Machine-learning estimates, not calculations

{"formula": "Na(110) deposited on FeSi-structured CoSi(110)", "xc": "ML-r2SCAN+rVV10", "remark": "this method has passed no lab check, and failed one on pairs that react", "work of interfacial separation per unit area [J m-2]": 1.5}
{"formula": "YI₃(0001) (R-3) with a ZrMo₂O₈(20-1) (C2/c) overlayer", "xc": "ML-r2SCAN+rVV10", "interface separation energy [J m-2]": 0.3}
{"formula": "GdGaO₃(110) (Pnma) with a TeO₃(01-12) (R-3c) overlayer", "xc": "ML-r2SCAN+rVV10", "interface separation energy [J m-2]": 3}
{"formula": "Ar(111) (Fm-3m) with an Al₄C₃(0001) (R-3m) overlayer", "xc": "ML-r2SCAN+rVV10", "interface separation energy [J m-2]": 0.2}
{"formula": "Pm-3m BaSnO3(110) on F-43m NbFeSb(110)", "xc": "ML-r2SCAN+rVV10", "interface separation energy [J m-2]": 2.5}
{"formula": "NiB(010) (Cmcm) with a VTc(100) (Pm-3m) overlayer", "xc": "ML-r2SCAN+rVV10", "interface separation energy [J m-2]": 5.4}
{"formula": "BiInO₃(010) (Pna2₁) with a Pd(111) (Fm-3m) overlayer", "xc": "ML-r2SCAN+rVV10", "remark": "this method failed a lab check: work of separation", "interface separation energy [J m-2]": 1.7}
{"formula": "GaP(100) (F-43m) with a Ni₃Si(100) (Pm-3m) overlayer", "xc": "ML-r2SCAN+rVV10", "remark": "this method failed a lab check: work of separation", "interface separation energy [J m-2]": 3.8}